Surrogate-model predictions

{"formula": "Pm-3m Ni3Si(100) on I41/amd Zr9S2(001)", "xc": "estimated r²SCAN+rVV10", "work of separation [J m⁻²]": 4.57}
{"formula": "CaI₂(0001) covered by Sc₅Si₃(0001)", "xc": "estimated r²SCAN+rVV10", "remark": "this method failed a lab check: work of separation", "work of separation [J m⁻²]": 0.43}
{"formula": "BaMg₂As₂(101̄1) covered by Cu(111)", "xc": "estimated r²SCAN+rVV10", "remark": "this method failed a lab check: work of separation", "work of separation [J m⁻²]": 1.19}
{"formula": "Sr(101̄0) covered by IrSi(011)", "xc": "estimated r²SCAN+rVV10", "work of separation [J m⁻²]": 2.33}